These calculated values have been blurred a little, so none is exact.

In this work, the per-defect segregation energy for a Σ3(111) grain boundary in Mo with O for its roomy atom, in a 2-fold cell at the approximate r²SCAN (Ansatz, on a learned potential's structure, grain ang: 15, mesh ang: 32) level is about 0.11 eV.
Property: pairing energy for (Li_Ga–Sn_Ga)⁺ formed from Li_Ga⁰ + Sn_Ga⁺ (positive if bound); system: the Li–Sn complex (Li_Ga–Sn_Ga) in beta-gallia; approximate HSE06 hybrid DFT value: about 0.18 eV.
[approximate HSE06 hybrid DFT] The acceptor ionization energy (0/−) for C on Si's site next to interstitial H in diamond cubic Si (Fd-3m) is about 1.15 eV.
Approximate HSE06 hybrid DFT puts the metastable trap depth E_c − E_t (3−/4−) for the Si–Si complex (Si_Sc–Si_Sc) in cubic scandium(III) oxide (Ia3̄, cubic) (remark: some electrons of Si_Sc–Si_Sc(-4) may be the host's own) at about 1.44 eV.
